These notes report only estimates from a machine-learned model of what the named methods would give, not calculations or measurements. Some random noise has been added.

What does estimated HSE06 give for the pairwise binding energy of the Cl-on-N substitution and the F_i defect in adjacent positions in the cubic BN lattice (remark: all defects neutral)? 3.37 eV.
With estimated r2SCAN, the solute segregation energy (energy with the dopant at its preferred interface site less that with it in the semiconductor) for interstitial Na located at the Si(110)/Pt2Si boundary (remark: an idealized interface) is -1.0 eV.
The defect-pair binding energy (all species neutral, positive for attraction) obtained with estimated HSE06 for the nearest-neighbour configuration of the As-on-O substitution and F at a site normally held by O in orthorhombic Si2N2O is 3.4 eV.
Based on estimated r2SCAN, the relaxed adhesion energy (work per area to split the interface, minimized over which surface keeps the impurity) for Ni(111) on orthorhombic perovskite-type LaInO3(100) with Zr at a dose of 5.3e14 cm^-2 between them (remark: not checked against measurements) is estimated at about 2.19 J/m2.
The estimated r2SCAN prediction for the work of adhesion (energy per area to part the interface into relaxed surfaces, leaving the impurity where the energy is lower) of Ag(111) deposited over N at a coverage of 0.80 ML on Mo5Si3(101) (W5Si3 structure) (remark: not checked against measurements) is 1.0 J/m².
Property: neutral-state binding energy; system: a substitutional Cd atom and an extra Fe atom between lattice sites side by side in germanium; estimated HSE06 value: 1.34 eV.
For the relaxed separation work of the Ag(111)/InTaO4(010) (wolframite structure) stack with 11.4 atoms/nm² of S between the layers (remark: not checked against measurements), estimated r2SCAN yields 0.0 J/m².
Within estimated r2SCAN, the interface segregation energy for an extra Sc atom between lattice sites placed at the Re (hcp)-on-Si(001) interface (remark: an idealized interface) comes to about -3.0 eV.
Density functional theory with estimated HSE06 puts the binding energy for a pair of adjacent defects in wurtzite ZnO comprising one Ni atom in an interstitial position and interstitial Zr (remark: all defects neutral) at about 0.8 eV.
If estimated r2SCAN is used for interstitial H at the Si(110) face beneath a layer of Ti2AlN (MAX phase) (remark: an idealized interface), the resulting energy of segregation (dopant at the optimal interface site minus dopant in the semiconductor) is about -1.78 eV.
Question: For a defect pair in germanium with an extra Ti atom between lattice sites next to a single In atom replacing Ge, what is the binding energy (separated minus paired, all defects neutral) in estimated HSE06? Answer: about 1.8 eV.
In the estimated HSE06 description of an extra Nb atom between lattice sites attached to the vacancy-centred Te2V cluster in germanium, the incremental binding energy (separate cluster and interstitial minus the combined complex, all neutral) is 2.0 eV.
For the pairwise binding energy for interstitial Co immediately neighbouring the Cu-on-Zr substitution in zircon, ZrSiO4 (remark: all defects neutral), the estimated HSE06 value is about 7.0 eV.
Here the cumulative binding energy for a dopant-vacancy complex of composition GaTe3V in silicon (remark: all defects neutral) is given by estimated HSE06 as 9.6 eV.
System: Pd at an interstitial site at an interface site in the Zr5Si3 (Mn5Si3 type)/Si(111) stack (remark: an idealized interface); functional: estimated r2SCAN; energy of segregation (dopant at the optimal interface site minus dopant in the semiconductor): -1.7 eV.
The interfacial work of separation (both surfaces relaxed, impurity retained by the one that binds it more strongly) for an interface holding 9.6e14 atoms/cm² of C between Ir(001) and anti-CdI2-type Nb2C(01-11) (remark: not checked against measurements), according to estimated r2SCAN, is 3.9 J/m².
